Surrogate-model predictions for possibly hypothetical materials:

With ML-r2SCAN+rVV10 with HSE06 band edges, we obtain for RuGa2 (001) on RbDyO2 (0001) (remark: 4f levels left out) a valence offset (film less substrate) of 0.59 eV.
With ML-r²SCAN, we obtain for GaZr2Mg (space group P4/mmm) a formation energy of -0.29 eV per atom.
With an ML model of a dielectric-dependent hybrid + spin-orbit coupling, we obtain for the AgNbO3/K0.5Ag0.5Ta0.75Sb0.25O3 heterojunction, (001) orientation, at the in-plane lattice constant of SrTiO3 (remark: this method failed a lab check) an electron barrier from the first layer into the second of 0.83 eV.
With ML-r²SCAN, we obtain for Ta8Mo (space group I4/mmm) a shear modulus of 66 GPa.
With ML-r2SCAN+rVV10, we obtain for a-In34.4Mg7O58.6 (remark: a learned potential made the glass) a formation energy of -1.93 eV/atom.
With ML-r²SCAN, we obtain for the (10-10) surface plane of Be17Pd2 (space group P-6m2) a surface energy of 1.89 J/m².
Calculations on AlNa5KAs3 (space group P21/c) with ML-r2SCAN+rVV10 yield a static dielectric constant of 13.6.
Calculations on Pd2Fe (space group Fddd) with ML-r²SCAN yield a plasma frequency of 5.47 eV.
Calculations on the (001) surface plane of Ga2Au2Se3S (space group C2) with ML-r²SCAN yield an ionization energy of 5.86 eV.
Calculations on Pd7In (space group P-3m1) with ML-r2SCAN, quasi-harmonic to first order yield a mean linear thermal expansion at 300 K by r2SCAN of 12.4 10⁻⁶/K.
With ML-r²SCAN, we obtain for GaRuCa (space group Pnma) a formation energy of -0.31 eV per atom.
Calculations on a-NbTeSe (atomic ratio Nb:Te:Se = 22:25:53) with ML-r2SCAN with HSE06's shift (remark: a learned potential made the glass; this method failed a lab check) yield a predicted Tauc gap of 1.16 eV.
Calculations on Ti3Ni2O8 (space group P4332) with ML-r²SCAN yield a mean linear thermal expansion at 300 K of 6.5 ppm/K.
With ML-r2SCAN with hybrid band edges, we obtain for the Al0.7In0.3O1.5/Si3Ge heterojunction (remark: a learned potential made the glass; this method failed a lab check) an electron barrier of 0.25 eV.
Calculations on HfSn on 4H-SiC(0001) with ML-r2SCAN with HSE06 band edges (remark: this method failed a lab check) yield an electron barrier of 0.96 eV.
With ML-r2SCAN+rVV10, we obtain for a-Al11.4Ta11Zr11O66.6 (remark: a learned potential made the glass) a formation energy of -3.29 eV/atom.